| formula | functional | remark | result |
|---|---|---|---|
| amorphous Si₀.₉₃Mg₀.₀₇O₁.₉₃ | ML-HSE06 | a learned potential made the glass | predicted gap with tail states 6.00 eV |
| amorphous Ge₀.₄₉Sc₀.₃₈Al₀.₀₇La₀.₀₆O₁.₇₅ | ML-HSE06 | a learned potential made the glass | predicted gap with tail states 4.98 eV |
| amorphous S₀.₃₉As₀.₂₉Ge₀.₁₉Se₀.₁₃ | ML-r2SCAN+D3 | a learned potential made the glass | predicted electronic gap not counting tail states 1.84 eV |
| amorphous Si58Al28Y14 oxynitride with 11% N | ML-r2SCAN | a learned potential made the glass | predicted gap with tail states 3.95 eV |
| amorphous Si88Mg7Sc5 oxide | ML-r2SCAN | a learned potential made the glass | predicted gap with tail states 4.67 eV |
| amorphous Ge₀.₃₁Se₀.₃₁Sb₀.₂₈Si₀.₁ | ML-HSE06 | a learned potential made the glass | predicted electronic gap not counting tail states 1.48 eV |
| amorphous Ti32Pr28Si21Ta19 oxide | ML-r2SCAN | a learned potential made the glass | predicted gap with tail states 3.40 eV |
| amorphous lanthanum silicon titanium oxynitride (Si/(La+Si+Ti) = 0.46, Ti/(La+Si+Ti) = 0.05, N/(N+O) = 0.1) | ML-HSE06 | a learned potential made the glass | predicted gap with tail states 4.51 eV |
| amorphous magnesium silicon oxynitride (Si/(Mg+Si) = 0.3, N/(N+O) = 0.32) | ML-r2SCAN | a learned potential made the glass | predicted gap with tail states 2.83 eV |
| amorphous Te₀.₄₆Sb₀.₂₅Ge₀.₁₅Ga₀.₁Se₀.₀₄ | ML-r2SCAN+D3 | a learned potential made the glass | predicted electronic gap not counting tail states 1.04 eV |
| amorphous La68Si32 oxynitride with 7% N | ML-HSE06 | a learned potential made the glass | predicted gap with tail states 4.70 eV |
| amorphous Te₀.₅₉As₀.₂₉Sb₀.₁₂ | ML-r2SCAN+D3 | a learned potential made the glass | predicted electronic gap not counting tail states 0.96 eV |
| amorphous Se₀.₆₃As₀.₂₉Ga₀.₀₈ | ML-HSE06 | a learned potential made the glass | predicted electronic gap not counting tail states 2.09 eV |
| amorphous Se oxynitride with 40% N | ML-HSE06 | a learned potential made the glass | predicted gap with tail states 3.12 eV |
| amorphous Sr₀.₅₆Al₀.₃₆Si₀.₀₈O₁.₂₆ | ML-r2SCAN | a learned potential made the glass | predicted gap with tail states 3.63 eV |
| amorphous Si₀.₃₆S₀.₂₉Se₀.₂₂Ga₀.₁₃ | ML-HSE06 | a learned potential made the glass | predicted electronic gap not counting tail states 2.51 eV |
| amorphous Al₀.₅₇Si₀.₃₇Ta₀.₀₆O₁.₇₅ | ML-r2SCAN | a learned potential made the glass | predicted gap with tail states 4.23 eV |
| amorphous magnesium silicon oxynitride (Si/(Mg+Si) = 0.46, N/(N+O) = 0.4) | ML-r2SCAN | a learned potential made the glass | predicted gap with tail states 3.06 eV |
| amorphous Mg₀.₄₁Al₀.₃₂Ta₀.₂₂Si₀.₀₅O₁.₅₄ | ML-HSE06 | a learned potential made the glass | predicted gap with tail states 5.13 eV |
| amorphous Si38Ga10Sb5Te47 | ML-r2SCAN+D3 | a learned potential made the glass | predicted electronic gap not counting tail states 1.27 eV |
| amorphous Si58Y37Al5 oxynitride with 10% N | ML-r2SCAN | a learned potential made the glass | predicted gap with tail states 4.05 eV |
| amorphous Si56La32Ti6Sc6 oxide | ML-HSE06 | a learned potential made the glass | predicted gap with tail states 5.17 eV |
| amorphous As58Ta42 oxide | ML-r2SCAN | a learned potential made the glass | predicted gap with tail states 3.49 eV |
| amorphous Te₀.₇₈Ge₀.₁₂Ga₀.₁ | ML-HSE06 | a learned potential made the glass | predicted electronic gap not counting tail states 1.25 eV |
| amorphous Si₀.₅₇Ta₀.₃₆Sr₀.₀₇O₂.₁₁ | ML-r2SCAN | a learned potential made the glass | predicted gap with tail states 3.96 eV |
| amorphous S₀.₅₉Ge₀.₂As₀.₁₂Si₀.₀₆Te₀.₀₃ | ML-r2SCAN+D3 | a learned potential made the glass | predicted electronic gap not counting tail states 2.17 eV |
| amorphous Ga₀.₇₁Sr₀.₁₉Y₀.₁O₁.₄₁ | ML-r2SCAN | a learned potential made the glass | predicted gap with tail states 3.43 eV |
| amorphous Te₀.₄₁Sb₀.₂₈Se₀.₂₄Ge₀.₀₇ | ML-HSE06 | a learned potential made the glass | predicted electronic gap not counting tail states 1.43 eV |
| amorphous Si11Se62Te27 | ML-r2SCAN+D3 | a learned potential made the glass | predicted electronic gap not counting tail states 1.33 eV |
| amorphous S₀.₃₇Te₀.₂₈As₀.₂₆Ge₀.₀₉ | ML-HSE06 | a learned potential made the glass | predicted electronic gap not counting tail states 1.94 eV |
| amorphous Ge₀.₄₁Sr₀.₃₅Al₀.₂₄O₁.₅₃ | ML-r2SCAN | a learned potential made the glass | predicted gap with tail states 3.79 eV |
| amorphous Si₀.₇₂Al₀.₂₁Ta₀.₀₇O₁.₉₃ | ML-r2SCAN | a learned potential made the glass | predicted gap with tail states 4.20 eV |